Estimates from a network trained on simulations (not first-principles results)

When the (010) orthorhombic Sr3Co4Cd7 surface (space group #71) is calculated with ML-r2SCAN meta-GGA, the electron work function is 3.32 eV.

We ran ML-HSE06 + spin-orbit coupling on the Si/Al0.5Ga0.5As heterojunction (substrate: Ge(110)) (remark: this method failed a lab check) and found that its valence band lineup (Si measured from Ga0.5Al0.5As) is 0.21 eV.

When orthorhombic LuTiTaO6 (space group #33) is calculated with ML-G0W0 with spin-orbit coupling, the estimated band-gap energy is 5.19 eV.

When the (0001) rhombohedral Gd6MoO12 surface (space group #148) is calculated with ML-RPBE, the RPBE adsorption energy of H is -0.24 eV.

We ran ML-DD-r²SCANH with spin-orbit coupling on orthorhombic perovskite NaZnF3 and found that its estimated band-gap energy is 9.90 eV.

When rhombohedral YZn2FeTi2(PO4)6 (space group #146) is calculated with ML-r²SCAN+U, the G is 53 GPa.

When Bi3Fe2SbO10 (space group Pnnm) is calculated with ML-r²SCAN+U+rVV10, the effective hole mass is 2.60 m₀.

When the (20-3) monoclinic Bi2InSe4Cl surface (space group #12) (from the bulk band edges) is calculated with ML-HSE06 hybrid DFT, the ionization potential (IP) is 6.51 eV.

When Co–Cr–B metallic glass (73 at.% Co, 13 at.% Cr and 14 at.% B) is calculated with ML-r2SCAN meta-GGA (remark: a learned potential made the glass), the E_form is 0.13 eV atom⁻¹.

We ran ML-HSE06 hybrid DFT on a C atom occupying a Bi lattice site in monoclinic LaBi3Se6 (space group #11) (remark: further charges may be stable) and found that its (0/+1) charge transition level above the VBM is 0.47 eV.

We ran ML-r²SCAN+rVV10 on TiN(001) deposited on YSi(111) (remark: this method failed a lab check) and found that its work of separation (WoS) is 1.41 J m-2.

We ran ML-r2SCAN meta-GGA on Au7ZnAl2 (space group I4/mmm) and found that its B0 is 129 GPa.

We ran ML-r²SCAN+rVV10 with HSE06 band edges on a Mo(110) contact to 1L α-In2Se3 (tetrahedral In down) (remark: this method failed a lab check) and found that its n-type barrier height is 0.50 eV.

We ran ML-r2SCAN meta-GGA on CoRu3Sb9Te3 (space group R-3) and found that its E_form is -0.26 eV atom⁻¹.

When Sb(0001) deposited on Hf-ended SrHfO3(010) is calculated with ML-r²SCAN+rVV10 with HSE06 band edges, the n-type barrier height is 3.36 eV.

When tetragonal NH4Cl (space group #129) is calculated with ML-r²SCAN+rVV10, the E_form is -0.68 eV atom⁻¹.

We ran ML-r2SCAN meta-GGA on a film of InMg on a-SiO2 (remark: a learned potential made the glass; this method failed a lab check) and found that its EWF is 3.65 eV.

When a-Ge–Se (24 at.% Ge and 76 at.% Se) is calculated with ML-r²SCAN with HSE06's shift (remark: a learned potential made the glass; this method failed a lab check), the estimated optical gap E_opt from Tauc extrapolation is 1.75 eV.

When tetragonal Mg2TiPd9 (space group #123) is calculated with ML-r2SCAN meta-GGA, the plasma frequency is 4.20 eV.

We ran ML-r²SCAN+U on Mn5(HAsO4)2(AsO4)2·10H2O (space group P-1) and found that its effective mass of electrons is 0.49 m₀.

We ran ML-r2SCAN meta-GGA on orthorhombic La2PtGa5 (space group #63) and found that its E_form is -0.82 eV atom⁻¹.

When Cd(0001) on Si-ended RuSi(111) (caesium chloride structure) is calculated with ML-r²SCAN+rVV10 (remark: this method failed a lab check), the work of separation (WoS) is 1.64 J m-2.

When cubic PoSnTe (space group #198) is calculated with ML-HSE06 with spin-orbit coupling, the estimated band-gap energy is 0.10 eV.

When monoclinic GaBaBS3 (space group #9) is calculated with an ML model of an optimally tuned hybrid with spin-orbit coupling, the estimated band-gap energy is 3.52 eV.

We ran ML-r²SCAN+rVV10 on monoclinic C8H6ClN3 (space group #14) and found that its effective mass of electrons is 5.6 m₀.

We ran ML-r2SCAN meta-GGA on Mn3PdP2 (space group P-3m1) and found that its B0 is 98 GPa.

When the (110) monoclinic FeTaO4 surface (space group #12) (from the bulk band edges) is calculated with ML-HSE06 hybrid DFT, the ionization potential (IP) is 7.75 eV.

We ran ML-r²SCAN+rVV10 on a-Ge–Si–Te–Se (28 at.% Ge, 11 at.% Si, 22 at.% Te and 39 at.% Se) (remark: a learned potential made the glass) and found that its elastic modulus is 19.8 GPa.

We ran ML-r2SCAN meta-GGA on hexagonal Al5C3N (space group #194) and found that its static dielectric constant is 18.5.

When monoclinic Pu6SiSb2P3 (space group #12) is calculated with ML-r²SCAN+rVV10, the plasma frequency is 1.23 eV.

We ran ML-HSE06 hybrid DFT on the (010) surface of LiNbO3 (space group P-1) (from the bulk band edges) and found that its ionization potential (IP) is 8.22 eV.

We ran ML-r2SCAN meta-GGA on tetragonal Li8N2Po (space group #109) and found that its B0 is 44.1 GPa.